Output of a DFT surrogate for materials that may not exist.

rhombohedral MoTi3Sr3N8 (R-3m) by ML-r2SCAN shifted to the HSE06 gap → refractive index along the c axis at 589 nm 3.31
triclinic In3Ca2BaCs3F18 (P-1) by ML-r2SCAN+rVV10 shifted to the HSE06 gap → refractive index along the c axis at 589 nm 1.49
monoclinic Au2ZnTl2CaCl6 (C2/m) by ML-r2SCAN+rVV10 shifted to the HSE06 gap → refractive index along the c axis at 589 nm 2.16
trigonal Ra6N3H2Cl (P-3m1) by ML-r2SCAN+rVV10 shifted to the HSE06 gap → refractive index along the c axis at 589 nm 2.61
rhombohedral MnNi2F6 (R3) by ML-r2SCAN+U shifted to the HSE06 gap → refractive index along the c axis at 589 nm 1.56
Ti2Be4CdHgF16 (R3) by ML-r2SCAN+U shifted to the HSE06 gap → refractive index along the c axis at 589 nm 1.52
monoclinic VLiCl4 (C2/m) by ML-r2SCAN+rVV10 shifted to the HSE06 gap → refractive index along the c axis at 589 nm 1.92
tetragonal HgZr3CaO8 (P42/mcm) by ML-r2SCAN shifted to the HSE06 gap → refractive index along the c axis at 589 nm 2.18
trigonal TlCs3Si2B2O10 (P-3m1) by ML-r2SCAN shifted to the HSE06 gap → refractive index along the c axis at 589 nm 1.74
Y3InS6 (Pnnm) by ML-r2SCAN shifted to the HSE06 gap → refractive index along the c axis at 589 nm 2.88
AmBrF (P4/nmm) by ML-r2SCAN+rVV10 shifted to the HSE06 gap → refractive index along the c axis at 589 nm 2.05
tetragonal MnCoF4 (I4/mmm) by ML-r2SCAN+U shifted to the HSE06 gap → refractive index along the c axis at 589 nm 1.54
orthorhombic CrSrTlF6 (Ima2) by ML-r2SCAN+U shifted to the HSE06 gap → refractive index along the c axis at 589 nm 1.60
orthorhombic potassium tetrabromozincate (K2ZnBr4) (Pnma) by ML-r2SCAN+rVV10 shifted to the HSE06 gap → refractive index along the c axis at 589 nm 1.72
monoclinic ordered Rb0.5Cs0.5FeCl4 (C2/m) by ML-r2SCAN+U+rVV10 shifted to the HSE06 gap → refractive index along the c axis at 589 nm 1.75
trigonal LaK2NaAs2 (P-3m1) by ML-r2SCAN shifted to the HSE06 gap → refractive index along the c axis at 589 nm 3.52
NaMoS2F8 (Cccm) by ML-r2SCAN+U shifted to the HSE06 gap → refractive index along the c axis at 589 nm 1.68
monoclinic rubidium trifluoromethoxide (RbCOF3) (P21/c) by ML-r2SCAN shifted to the HSE06 gap → refractive index along the c axis at 589 nm 1.40
rhombohedral ScCrB2O6 (R-3) by ML-r2SCAN+U shifted to the HSE06 gap → refractive index along the c axis at 589 nm 1.88
monoclinic PbSnNaRbCl6 (P2) by ML-r2SCAN shifted to the HSE06 gap + SOC → refractive index along the c axis at 589 nm 2.00
trigonal TcAgRbCl6 (P-31c) by ML-r2SCAN+rVV10 shifted to the HSE06 gap → refractive index along the c axis at 589 nm 1.90
orthorhombic InFeNa2F7 (Pnma) by ML-r2SCAN shifted to the HSE06 gap → refractive index along the c axis at 589 nm 1.48
trigonal AlFeNaF6 (P-31c) by ML-r2SCAN+U shifted to the HSE06 gap → refractive index along the c axis at 589 nm 1.39
distorted infinite-layer FeCaO2 by ML-r2SCAN+U shifted to the HSE06 gap → refractive index along the c axis at 589 nm 2.08
YInBiBrO4 (Cmm2) by ML-r2SCAN shifted to the HSE06 gap → refractive index along the c axis at 589 nm 2.20
rhombohedral Li3IrB6O12 (R-3m) by ML-r2SCAN shifted to the HSE06 gap → refractive index along the c axis at 589 nm 1.77
rhombohedral NbCa3TeH3SI5 (R-3m) by ML-r2SCAN+rVV10 shifted to the HSE06 gap → refractive index along the c axis at 589 nm 2.36
orthorhombic ordered Rb0.5Li0.5ErS2 (Cmcm) by ML-r2SCAN+rVV10 shifted to the HSE06 gap → refractive index along the c axis at 589 nm 2.31
orthorhombic Ba3BAsS7 (Pnma) by ML-r2SCAN+rVV10 shifted to the HSE06 gap → refractive index along the c axis at 589 nm 2.34
orthorhombic PtCd2O4 (Pbam) by ML-r2SCAN shifted to the HSE06 gap → refractive index along the c axis at 589 nm 2.54
monoclinic Y2Po8O19 (P2/c) by ML-r2SCAN shifted to the HSE06 gap → refractive index along the c axis at 589 nm 2.41
rhombohedral PrYO3 (R3m) by ML-r2SCAN shifted to the HSE06 gap → refractive index along the c axis at 589 nm 1.98